Neural-network predictions for real and hypothetical materials (not first-principles results):

ML-r2SCAN+rVV10 gives Pnnm RuP2(010) on P3121 Te(10-10) (remark: this method failed a lab check) a separation work of 0.9 J/m^2.
ML-r2SCAN meta-GGA predicts that the (010) surface of WAl2O6 [C2] has a VBM depth below vacuum of 7.8 eV.
ML-r2SCAN meta-GGA gives Zr$_3$Cr$_5$Al [No. 193] a bulk modulus B$_0$ of 90 GPa.
ML-HSE06 hybrid DFT gives Bi$_2$PbUTe$_4$ [No. 10] an estimated energy gap of 0.1 eV.
ML-r2SCAN+U gives CuHfO$_3$ [No. 167] (remark: without LO-TO splitting) a top zone-centre optical mode of 752 cm⁻¹.
ML-r2SCAN+rVV10 with HSE06 band edges gives Ru(0001) on a CaWO$_4$(001) (scheelite type) substrate an electron Schottky barrier of 1.5 eV.
ML-r2SCAN meta-GGA predicts that Mg6GaFe9Sn6Ge [P3m1] has a formation energy of 0.0 eV atom⁻¹.
ML-r2SCAN+rVV10 predicts that Zn$_2$CdSi$_3$As$_6$ [No. 122] has an effective hole mass of 0.4 mₑ.